Estimates, from a fitted model

# ML-estimated second-order elastic constant C44 [GPa]; ML-estimated volume per atom [Å³]; ML-estimated enthalpy of formation ΔH_f [eV/atom]; ML-estimated α_L [10⁻⁶/K]; ML-estimated volume modulus [gigapascals]
Cs-Rb-Au compound Cs0.15Rb0.85Au4 25.0 22 -0.16 20.3 74
potassium palladium bromide (K2PdBr6) 8.9 30 -1.12 41.2 16
Sr3Cu2S4Br4Cl2 12.9 26 -1.48 20.6 32
PdP 48.5 15.5 -0.49 11.3 140
BaHo6Er2Ti6O25 88 12.1 -3.65 9.4 180
Sr2FeTeSe2 22.6 28 -1.51 14.5 43
Ni-Au compound Ni0.8Au0.2 102 12.1 0.00 13.3 180
Mg-Sc-Fe-Sn compound Mg3ScFe6Sn2 51 16.0 -0.18 14.3 100